Crystal & Symmetry & System & Functional & Remark & Result \\
\hline
Sc7Ga3N2 & Cmmm & (100) surface & ML-r²SCAN & - & work function 3.29 eV \\
BaSr$_2$Sb$_2$ (barium strontium antimonide) & P4$_2$/nmc & temperature: 300 & ML-r²SCAN & - & mean lattice thermal conductivity with one isotope of each element at 300 K by the Boltzmann equation in r2SCAN 1.46 W/(m K) \\
LaZn$_5$(10$\bar{1}$0) on TiC(100) & - & - & ML-r2SCAN+rVV10 & this method failed a lab check & work of separation 2.18 J/m² \\
Fe$_3$Ge (iron germanide) & I4/mmm & (112) face & ML-r²SCAN & - & surface energy 1.70 J/m² \\
alpha-tricalcium dinitride(111) & - & - & ML-r2SCAN+rVV10 & - & ionization energy 2.41 eV \\
GaAc$_3$Sb$_4$ (gallium actinium antimonide) & Cm & - & ML-HSE & - & electronic permittivity 14.4 \\
C$_{18}$H$_{36}$N$_8$O$_8$S$_2$ & P$\bar{1}$ & - & ML-HSE & - & electronic permittivity 2.61 \\
Ca$_2$Tm$_2$O$_5$ (calcium thulium oxide) & Pbca & - & ML-HSE & - & static dielectric constant 15.6 \\
Si2Cu2ScO4Te2 & I4/mmm & - & ML-r2SCAN+rVV10 & - & predicted band gap 0.00 eV \\
Cu$_8$CoGa$_7$O$_{16}$ (copper cobalt gallium oxide) & P1 & - & ML-HSE & - & predicted band gap 0.76 eV \\
KrF$_2$(101)/Si(100) heterojunction & - & - & ML-r2SCAN+rVV10 with HSE06 band edges & - & valence offset (film less substrate) -2.58 eV \\
YPO4 & I41/amd & Ho on Y's site & ML-HSE & further charges may be stable; 4f levels left out & transition level above valence band (0/-1) 7.02 eV \\
C8H8Br2N2O3 & Cc & (010) surface & ML-r²SCAN & - & surface energy 0.11 J/m² \\
MgTe/AlAs0.375P0.5625Sb0.0625 on GaP(001) & - & - & ML-HSE06+SOC & this method failed a lab check & electron barrier from the first layer into the second -0.12 eV \\
ScMg$_3$B (scandium magnesium boride) & Pm$\bar{3}$m & (310) face & ML-r2SCAN+rVV10 & - & surface energy 1.20 J/m² \\
junction between Y$_x$Bi$_{1-x}$LuO$_3$ (x = 0.5) and BaSnO$_3$, (001) orientation, at the in-plane lattice constant of KNbO$_3$ & - & - & an ML model of a dielectric-dependent hybrid+SOC & this method failed a lab check & electron barrier from the first layer into the second -2.40 eV \\